# Properties predicted by machine learning for possibly hypothetical materials (not calculations)

Calculations on LiIn4As2Pd2 in I4/mcm with ML-r²SCAN+rVV10 yield a predicted band gap of 0.00 eV. Calculations on La12Co5Bi in Fdd2 with ML-r²SCAN+rVV10 yield a predicted band gap of 0.00 eV. With ML-rev-vdW-DF2, we obtain for Cr7Ni11Sb3Te23 in I4/mmm a predicted band gap of 0.00 eV. Calculations on Zr6CoNi in I4/mmm with ML-DFT (r2SCAN) yield a predicted band gap of 0.00 eV. With ML-DFT (r2SCAN), we obtain for Cu21OGe16 in P1 a predicted band gap of 0.00 eV. With ML-r²SCAN+rVV10, we obtain for C6H8N2O in P1 a predicted band gap of 3.70 eV. With ML-DFT (r2SCAN), we obtain for Au5Bi2 in I-43m a predicted band gap of 0.00 eV. With ML-r²SCAN+U, we obtain for UVCl6 in I4/mmm a predicted band gap of 1.13 eV. With ML-r²SCAN+rVV10, we obtain for Bi2Sb3O5 in Pm a predicted band gap of 0.00 eV. Calculations on Zn2LiBS4 in I-42m with ML-DFT (r2SCAN) yield a predicted band gap of 3.36 eV. With ML-DFT (r2SCAN), we obtain for AgLiBr5 in C2/c a predicted band gap of 0.00 eV. With ML-DFT (r2SCAN), we obtain for Ba2MnMg4Sn3 in P-4m2 a predicted band gap of 0.00 eV. Calculations on Mo2PuO6 in Immm with ML-r²SCAN+U yield a predicted band gap of 0.04 eV. With ML-DFT (r2SCAN), we obtain for Ga2AgCu2Sc in P-3m1 a predicted band gap of 0.00 eV. With ML-DFT (r2SCAN), we obtain for ZrCs2Ge3O9 in P6_3/m a predicted band gap of 4.58 eV. With ML-DFT (r2SCAN), we obtain for CuAgSr2O4 in P4/mmm a predicted band gap of 0.00 eV.